Values estimated by a neural network for materials that may not exist (not calculations).

Within ML-r2SCAN+rVV10, V4In2Hg3O16 (P3_221) is found to have an electron eff. mass (ab plane) of 1.33 mₑ.